Provenance: each value below was estimated by a machine-learned model emulating the named method, and none was calculated or measured. Some random noise has been added.

Property: interstitial binding energy (relative to the existing neutral cluster and a distant neutral interstitial, positive if bound); system: the defect in Ge made by adding one titanium atom in an interstitial position to a single Be3V defect; ML-predicted HSE06 value: 2.1 eV.
Q: What is the ML-predicted HSE06 pair binding energy (energy released on pairing) for neutral defects for Al at a substitutional site paired with vanadium at an interstitial site in diamond-cubic Ge (#227)? A: 1.3 eV.
ML-predicted HSE06 puts the pair binding energy (neutral defects, positive = bound) for a Nb–Cu defect pair (Nb_Si–Cu_Si) in zinc-blende Si0.5Ge0.5 (F-43m, chemically ordered alloy) at 1.11 eV.
The value we adopt for the ML-predicted HSE06 pairing energy (neutral pair from neutral constituents, isolated defects minus complex) of Nb on Ge's site next to Y on Ge's site in diamond-cubic Ge (Fd-3m) is 2.85 eV.
The table lists the ML-predicted HSE06 binding energy for neutral pair from neutral constituents (energy cost of separating the pair) for C on Si's site next to interstitial Pt in zinc-blende SiGe (F-43m, an ordered alloy) as 0.1 eV.
ML-predicted HSE06 incremental binding energy (separate cluster and interstitial minus the combined complex, all neutral) for an extra niobium atom between lattice sites attached to a complex of one vacancy and one N on adjoining lattice sites in diamond-cubic Ge (Fd-3m): about 4.43 eV.
Within ML-predicted HSE06, the trap binding energy (last interstitial only, all species neutral, positive if trapped) for the Ni_i defect held at a dopant-vacancy complex of composition Be3V in diamond cubic silicon comes to 1.7 eV.
Method: ML-predicted HSE06; property: E_b for neutral pair from neutral constituents (energy cost of separating the pair); structure: the (Cl_i–Cr_Ge) defect complex in germanium; value: 0.9 eV.
